MnCd6S4O4 [Pmm2] | ML-r²SCAN | ΔE_f -1.05 eV atom⁻¹
Mg2Sb3 [P4/mbm] | ML-r²SCAN | ΔE_f -0.13 eV atom⁻¹
CaMnSiS4 [Cmcm] | ML-r²SCAN | ΔE_f -1.31 eV atom⁻¹
La4BePtO8 [Cmmm] | ML-r²SCAN+U | ΔE_f -3.19 eV atom⁻¹